| Formula | Space group | System | Theory | Result |
|---|---|---|---|---|
| Mn | P4132 | dilute Co solute | ML-DFT-r2SCAN | E_sol relative to the pure solute element -0.22 eV |
| orthorhombic MgSc2S4 | Cmmm | S_Mg–Mg_S double antisite, charge: 0 | ML-r²SCAN+rVV10 | antisite pair formation energy (nearby sites) 5.67 eV |